| Formula | Symmetry | System | Theory | Remark | Charge-state transition level (1+/0) referenced to the VBM [eV] |
|---|---|---|---|---|---|
| BaGaF5 | P2_12_12_1, #19 | magnesium at the gallium position | ML-hybrid DFT (HSE06) | further charges may be stable | 1.1 |
| BaWO4 | P21/c | Eu on Ba's site | ML-hybrid DFT (HSE06) | further charges may be stable | 2.9 |
| Zn2Sn2AsP3 | C2, #5 | tin-on-zinc antisite defect | ML-hybrid DFT (HSE06) | further charges may be stable | 1.3 |
| Na3Cu2FeO6 | C2/m, #12 | magnesium at the sodium position | ML-r²SCAN with HSE06 band edges | further charges may be stable | 1.7 |
| CaMgTcB3O10 | P2_1/c, #14 | iron at the magnesium position | ML-hybrid DFT (HSE06) | further charges may be stable | 2.1 |
| MgMoO4 | C2/m, #12 | nitrogen at the oxygen position | ML-r²SCAN with HSE06 band edges | further charges may be stable | 1.0 |
| RbPt2S3 | R-3m, #166 | hydrogen at the sulfur position | ML-DD-RSH-CAM | further charges may be stable | 1.0 |
| RbTmO2 | R-3m | La on Tm's site | ML-hybrid DFT (HSE06) | further charges may be stable; 4f levels left out | 0.6 |
| Np3Ag3Ge6Sb3S22 | Cm, #8 | magnesium at the neptunium position | ML-r²SCAN+rVV10 with HSE06 band edges | further charges may be stable | 0.4 |
| NaCa3SiGeN5 | P2/m, #10 | nitrogen vacancy | ML-hybrid DFT (HSE06) | further charges may be stable | 2.9 |
| Sr7Zr(BO3)6 | R-3, #148 | dysprosium at the strontium position | ML-hybrid DFT (HSE06) | further charges may be stable; 4f levels left out | 4.8 |
| Cs3O(NO2) | I4cm, #108 | sulfur at the nitrogen position | ML-r²SCAN with HSE06 band edges | further charges may be stable | 0.7 |
| Sr2Ge | Pnma, #62 | oxygen at the germanium position | ML-r²SCAN with HSE06 band edges | further charges may be stable | 0.5 |
| CoSb2O6 | P4_2/mnm, #136 | antimony-on-cobalt antisite defect | ML-DD-RSH-CAM | further charges may be stable | 3.5 |
| InAl7O12 | P-1 | Al vacancy | ML-r²SCAN with HSE06 band edges | further charges may be stable | 1.0 |
| Nb2O5 | C2/c, #15 | molybdenum at the niobium position | ML-r²SCAN with HSE06 band edges | further charges may be stable | 3.2 |